rhombohedral GaSeSi(01$\bar{1}$5) in #166 was studied in ML-r2SCAN+rVV10, where its ionization energy equals 5.44 eV.
Within ML-r²SCAN, hexagonal MgYZn in #189 is found to have an estimated band gap of 0.00 eV.
MoSiTe3 in R-3 was studied in ML-r2SCAN+rVV10, where its electron effective mass equals 0.55 electron masses.
orthorhombic barium vanadium trisulfide in #36 was studied in ML-r2SCAN and r2SCAN+rVV10, where its static dielectric constant equals 16.9.
glassy Si$_{0.84}$Mg$_{0.16}$O$_{0.978}$N$_{0.575}$ was studied in ML-r2SCAN+rVV10 (remark: a learned potential made the glass), where its formation energy equals -2.19 eV/atom.
Hf (0001) bonded to B-terminated AlB$_{2}$ (10$\bar{1}$4) was studied in ML-r2SCAN+rVV10 (remark: this method failed a lab check), where its work of separation equals 4.20 J/m².
monoclinic Be$_{2}$N$_{8}$SnTe$_{4}$Zn in #5 was studied in ML-r2SCANh, where its static dielectric constant equals 15.6.
Within ML-r2SCAN+rVV10, cubic Cl$_{4}$MgNa$_{2}$ in #227 is found to have an estimated band gap of 5.79 eV.